Estimates for ideal, clean interfaces

According to surrogate r2SCAN+rVV10, tetragonal Y2BiO2(001)/tetragonal Nb5Si3(110) has a work of separation of 2.61 J m-2.

According to surrogate r2SCAN+rVV10, cubic HoTl(110)/chalcopyrite ZnSnSb2(110) (remark: this method failed a lab check: work of separation) has a work of separation of 1.51 J m-2.